According to ML-r2SCAN, YIr2In5 in Immm has a plasma frequency ωp of 4.18 eV.

At the ML-r2SCAN+rVV10 level, LaAuBi2 in P4/nmm shows a plasma frequency ωp of 4.49 eV.

According to ML-r2SCAN, ZrZn10SnPd12 in Im-3m has a plasma frequency ωp of 4.62 eV.

According to ML-r2SCAN+rVV10, Ba8CuNi3 in No. 166 has a plasma frequency ωp of 2.16 eV.

According to ML-r2SCAN+rVV10, Y6InSi2Te3 in C2/m has a plasma frequency ωp of 2.23 eV.

According to ML-r2SCAN, Ba4PtIn2 in C2/m has a plasma frequency ωp of 2.08 eV.

At the ML-r2SCAN level, Ge2Hf3Mo3Ru2 in No. 189 shows a plasma frequency ωp of 2.78 eV.

At the ML-r2SCAN level, Mg2CrNi10Sn2Sb in P4/mmm shows a plasma frequency ωp of 2.54 eV.

According to ML-r2SCAN, from the Fermi surface, BaSrCa2 in Cmcm has an average plasma frequency of 1.76 eV.

At the ML-r2SCAN level, Pt7AlAs2Te2 in I4/mmm shows a plasma frequency ωp of 4.38 eV.

According to ML-r2SCAN, Sc4ZnPt3 in Pmmm has a plasma frequency ωp of 5.42 eV.

According to an ML model of the bands' velocities (r2SCAN, with PBEsol's spin-orbit correction), As2Ni7Sb in No. 139 has a Drude plasma frequency calculated with r2SCAN of 3.97 eV.

At the ML-r2SCAN level, GeS2SeY4 in No. 119 shows a plasma frequency ωp of 4.03 eV.

According to ML-r2SCAN, Cu11Ga5Ir6 in No. 147 has a plasma frequency ωp of 3.78 eV.

At the ML-r2SCAN level, Ga5Pt6In in P2/m shows a plasma frequency ωp of 6.41 eV.

According to an ML model of the bands' velocities (r2SCAN, with PBEsol's spin-orbit correction), Sn5Sr3 in No. 63 has a Drude plasma frequency calculated with r2SCAN of 2.60 eV.

According to ML-r2SCAN, Al5Mg6 in No. 12 has a plasma frequency ωp of 6.39 eV.

At the ML-r2SCAN level, Bi4Pt3Rh in No. 10 shows a plasma frequency ωp of 6.22 eV.

At the ML-r2SCAN level, Ca3Cu3Pd in No. 12 shows a plasma frequency ωp of 3.64 eV.

According to ML-r2SCAN, BS2Sc4 in No. 63 has a plasma frequency ωp of 2.18 eV.

At the ML-r2SCAN, from the Fermi surface level, Mo2NbW5 in No. 139 shows an average plasma frequency of 7.01 eV.

According to ML-r2SCAN, AuCa3Si4 in No. 174 has a plasma frequency ωp of 2.77 eV.

According to ML-r2SCAN, Co4FeNi8 in No. 87 has a plasma frequency ωp of 6.01 eV.

According to ML-r2SCAN, N4Ti3V in No. 65 has a plasma frequency ωp of 3.77 eV.

At the ML-r2SCAN level, BaCoSi2 in Cmcm shows a plasma frequency ωp of 3.08 eV.

According to ML-r2SCAN, Ti2Fe3NiPd16 in P21/c has a plasma frequency ωp of 2.96 eV.

At the ML-r2SCAN level, IrNiV in No. 8 shows a plasma frequency ωp of 3.27 eV.

At the ML-r2SCAN+rVV10 level, BaCuSe3Sn in No. 11 shows a plasma frequency ωp of 1.69 eV.

At the ML-r2SCAN level, Co9Sc2Zr in No. 166 shows a plasma frequency ωp of 3.11 eV.

At the ML-r2SCAN level, AlCu2PdSn4 in No. 166 shows a plasma frequency ωp of 6.51 eV.

According to ML-r2SCAN, LaPSrZn2 in No. 107 has a plasma frequency ωp of 2.97 eV.

At the ML-r2SCAN level, CuIrNb2Sc4 in No. 166 shows a plasma frequency ωp of 3.12 eV.